ML-DFT-r2SCAN gives ScAgIn₂ (space group P4/mmm) an elastic stiffness C11 of 118 GPa.
ML-DFT-r2SCAN gives HfTh₃SiPo₂O₁₄ (space group C2) a highest shear-mode piezoelectric charge coefficient of 35 pC/N.
ML-DFT-r2SCAN predicts that Sm6Y6AlGe3Pt2 (space group P21/c) has an elastic stiffness C11 of 104 GPa.
ML-DFT-r2SCAN gives Y₂Rh₂In₃ (space group R3̄m) a bulk modulus of 93 GPa.